ML estimates for materials that may not exist (not first-principles results).

When bilayer NiS2 is calculated with ML-r²SCAN+rVV10 (remark: this method failed a lab check), the work of separation is 0.448 J/m². When AlPSe4 in bilayer form is calculated with ML-r²SCAN+rVV10 (remark: this method failed a lab check), the work of separation is 0.225 J/m². When MnSb2S4 in bilayer form is calculated with ML-r²SCAN+rVV10 (remark: this method failed a lab check), the work of separation is 0.329 J/m². When Pb2Ga2S5 in bilayer form is calculated with ML-r²SCAN+rVV10 (remark: this method failed a lab check), the work of separation is 0.354 J/m². We ran ML-r²SCAN+rVV10 on bilayer Nb2CuSe4 (remark: this method failed a lab check) and found that its work of separation is 0.402 J/m². When NaB(OH)4 in bilayer form is calculated with ML-r²SCAN+rVV10 (remark: this method failed a lab check), the work of separation is 0.563 J/m². When SnPS3 in bilayer form is calculated with ML-r²SCAN+rVV10 (remark: this method failed a lab check), the work of separation is 0.241 J/m². We ran ML-r²SCAN+rVV10 on Nb3TeI7 in bilayer form (remark: this method failed a lab check) and found that its work of separation is 0.259 J/m². When bilayer MnPS3 is calculated with ML-r²SCAN+rVV10 (remark: this method failed a lab check), the work of separation is 0.247 J/m². We ran ML-r²SCAN+rVV10 on TaSe2 in bilayer form (remark: this method failed a lab check) and found that its work of separation is 0.359 J/m². When ISiTe in bilayer form is calculated with ML-r²SCAN+rVV10 (remark: this method failed a lab check), the work of separation is 0.220 J/m².